Machine-learning estimates, not calculations

| Compound | Symmetry | Case | Method | Remark | Result |
|---|---|---|---|---|---|
| 3C-SiC | F-43m | Au_C-F_Si complex | ML-predicted HSE06 | shallow levels aren't counted | location of ε(0/-1) above the valence band edge 1.55 eV |
| α-quartz SiO2 | - | B_Si-Sr_Si pair | ML-estimated HSE06 | shallow levels aren't counted | ε(+2/+1) referenced to the valence band edge 0.15 eV |
| cubic In2O3 | - | C on O's site next to Ca on In's site | ML-HSE06 | shallow levels aren't counted | transition level above valence band (+3/+1) 2.58 eV |
| diamond cubic Si | Fd-3m | interstitial Cu next to interstitial vanadium (V, which isn't a vacancy) | ML-estimated HSE06 hybrid DFT | shallow levels aren't counted | (0/+) CTL above the VBM 0.69 eV |
| InGaZnO4 | P2/m | Ag at an In site next to a V_O vacancy, an ordered alloy | surrogate HSE06 | shallow levels aren't counted | +1/0 ionization level above the VBM 0.73 eV |
| HfZrO4 | Pc | substitutional Be on the Hf sublattice paired with Na in place of one Zr atom, an ordered alloy | surrogate HSE06 | shallow levels aren't counted | -3/-5 ionization level above the VBM 2.28 eV |
| β-Si3N4 | - | Ca-on-Si substitution with Ti substituting for Si as its nearest neighbour | surrogate HSE06 | shallow levels aren't counted | energy of the -2/-3 transition above the valence band top 4.91 eV |
| SiGe, ordered as zinc blende (the real alloy is random) | - | interstitial Li atom and the Ni-on-Si substitution on neighbouring sites | ML-estimated HSE06 | shallow levels aren't counted | location of ε(+1/0) above the valence band edge 0.15 eV |
| wurtzite AlN | - | Ba occupying one Al site next to As at a site normally held by N | ML-predicted HSE06 | shallow levels aren't counted | ε(+4/+3) above the valence band maximum 0.42 eV |
| α-Al2O3 | R-3c | Hf occupying one Al site next to the W-on-Al substitution | surrogate HSE06 | shallow levels aren't counted | transition level above valence band (+3/+2) 2.84 eV |
| β-Ga2O3 | - | Al_Ga-P_Ga pair | ML-predicted HSE06 | shallow levels aren't counted | +2/0 thermodynamic level (from VBM) 3.69 eV |
| diamond-cubic Ge | Fd-3m | nearest-neighbour pair of substitutional Ca on the Ge site and substitutional Ga on the Ge site | estimated HSE06 | shallow levels aren't counted | location of ε(0/-1) above the valence band edge 0.16 eV |
| monoclinic HfO2 | - | first-neighbour pair formed by the Cu-on-Hf substitution and the Sr-on-Hf substitution | ML-predicted HSE06 | shallow levels aren't counted | ε(-2/-3) − E_V 1.88 eV |
| fluorite CaF2 | - | nearest-neighbor pair of F on the Ca site and C at a F site | ML-estimated HSE06 | shallow levels aren't counted | transition level above valence band (-3/-4) 7.47 eV |
| rutile GeO2 | - | Mo-on-Ge substitution paired with Be on the Ge sublattice at nearest-neighbour distance | ML-predicted HSE06 | shallow levels aren't counted | ε(+1/0) − E_V 0.47 eV |
| rutile SnO2 | - | B_Sn-S_O pair | ML-predicted HSE06 | shallow levels aren't counted | thermodynamic +5/+3 level above the valence band 1.1 eV |
| B4 ZnO | - | defect pair of a substitutional Sc impurity at the Zn site and an interstitial vanadium atom | ML-estimated HSE06 | shallow levels aren't counted | E(2+/+) - E_VBM 2.38 eV |
| monoclinic ZrO2 | - | complex of the Ni interstitial and the O interstitial at nearest-neighbour separation | ML-predicted HSE06 | shallow levels aren't counted | thermodynamic charge transition level (+2/0) from the valence band 1.92 eV |
| zinc-blende GaAs | - | Al_Ga-N_i pair | ML-HSE06 | shallow levels aren't counted | 0/-1 charge-state transition energy above the VBM 0.64 eV |
| cubic ZnSe | - | Ni_Zn substitutional defect adjacent to a vacant Se site | surrogate HSE06 | shallow levels aren't counted | -1/-2 level, VBM-referenced 2.38 eV |
| hexagonal BN | - | C in place of one N atom paired with a P_N substitution | ML-HSE06 | shallow levels aren't counted | energy of the +1/0 transition above the valence band top 1.48 eV |
| CuAu-type InGaAs2 | - | Ba on In's site next to Sr on Ga's site, an ordered alloy | estimated HSE06 | shallow levels aren't counted | transition level for 0/-1 relative to the VBM 0.38 eV |
| wurtzite GaN | - | F on N's site next to W on Ga's site | estimated HSE06 | shallow levels aren't counted | thermodynamic +2/+1 level above the valence band 1.97 eV |
| rock-salt MgO | - | Nb on Mg's site next to interstitial Ni | surrogate HSE06 | shallow levels aren't counted | +3/+2 thermodynamic level (from VBM) 3.03 eV |
| zinc-blende ZnS | F-43m | Cl on S's site next to interstitial Cr | estimated HSE06 | shallow levels aren't counted | transition level above valence band (+1/0) 2.75 eV |
| rhombohedral LaAlO3 | - | Re at an Al site next to an extra, interstitial Na atom | ML-predicted HSE06 | shallow levels aren't counted | +4/+3 thermodynamic level (from VBM) 2.1 eV |
| hafnon, HfSiO4 | - | complex of aluminum substituting for silicon and a tin atom occupying a silicon site | ML-HSE06 | shallow levels aren't counted | 0/-1 level, VBM-referenced 0.75 eV |
| sinoite (Si2N2O) | - | single N atom replacing O with Mg substituting for Si as its nearest neighbour | estimated HSE06 | shallow levels aren't counted | location of ε(+1/0) above the valence band edge 1.27 eV |
| diamond (C) | - | In on C's site next to interstitial C | ML-predicted HSE06 | shallow levels aren't counted | +2/+1 thermodynamic level (from VBM) 0.72 eV |
| bixbyite Y2O3 | - | complex of an Al_Y substitution and a selenium atom occupying an oxygen site | ML-HSE06 | shallow levels aren't counted | ε(0/-1) referenced to the valence band edge 5.42 eV |
| wurtzite BeO | - | Fe on Be's site next to La on Be's site | estimated HSE06 | shallow levels aren't counted | transition level above valence band (-2/-3) 9.05 eV |